Machine-learning estimates, not calculations

## bixbyite yttrium(III) oxide, cobalt interstitial migration, charge state 0
ML-HSE06 results
migration barrier: 0.85 eV

## zinc-blende Si$_{0.5}$Ge$_{0.5}$, hafnium–vacancy defect pair (HfSi–VGe), ordered alloy
estimated HSE06 results
binding energy (positive if they attract) (between neutral defects): 1.19 eV

## rutile stannic oxide, zirconium interstitial migration, charge state +2
ML-estimated r2SCAN results
migration barrier: 1.28 eV

## 4H-silicon carbide, vacancy-mediated bismuth diffusion on the carbon sublattice, charge state 0
surrogate HSE06 results
migration barrier: 5.38 eV

## baddeleyite-type hafnium dioxide, tantalum–titanium defect pair (TaHf–TiHf)
surrogate HSE06 results
binding energy (positive if they attract) (Ta_Hf(-1) + Ti_Hf(-2) → Ta_Hf–Ti_Hf(-3)): -0.31 eV

## bixbyite In2O3 in Ia-3, Li on In's site next to Mn on In's site
ML-HSE06 results
remark: shallow levels aren't counted
transition level above valence band (+1/0): 0.65 eV

## InGaZnO4 in P2/m, Li on Zn's site next to Re on Ga's site, an ordered alloy
estimated HSE06 results
binding energy (positive if they attract) (Fermi level at the valence band's top): 0.62 eV

## α-aluminium oxide in No. 167, fluorine–sulfur defect pair (FO–SO)
surrogate HSE06 results
binding energy (positive if they attract) (F_O(+1) + S_O(+4) → F_O–S_O(+5)): -0.99 eV

## alpha-quartz SiO2 in P3221, interstitial K next to interstitial Na
ML-estimated HSE06 results
remark: shallow levels aren't counted
transition level above valence band (+2/0): 5.13 eV

## h-boron nitride in No. 194, hafnium–magnesium defect pair (HfB–MgB)
ML-estimated HSE06 results
binding energy (positive if they attract) (between neutral defects): 3.83 eV

## zinc-blende gallium(III) arsenide, boron–lithium defect pair (BGa–LiGa)
ML-estimated HSE06 results
binding energy (positive if they attract) (Fermi level at the conduction band's bottom): 0.05 eV

## c-silicon, palladium–oxygen defect pair (Pd$_{\mathrm{Si}}$–O$_{\mathrm{i}}$)
surrogate HSE06 results
binding energy (positive if they attract) (Fermi level at the conduction band's bottom): 0.48 eV

## tetragonal SrTiO3 in I4/mcm, Na on Sr's site next to interstitial Cl
ML-HSE06 results
remark: shallow levels aren't counted
transition level above valence band (0/-1): 1.71 eV

## zinc-blende ZnSe in No. 216, carbon–yttrium defect pair (CZn–YZn)
estimated HSE06 results
remark: shallow levels aren't counted
transition level above valence band (+3/+1): 0.88 eV

## fluorite-type calcium fluoride, strontium interstitial migration, charge state +2
ML-predicted r2SCAN results
migration barrier: 2.42 eV

## ordered Hf$_{0.5}$Zr$_{0.5}$O$_2$ in No. 7, phosphorus–strontium defect pair (PO–SrZr), ordered alloy
surrogate HSE06 results
binding energy (positive if they attract) (between neutral defects): 3.94 eV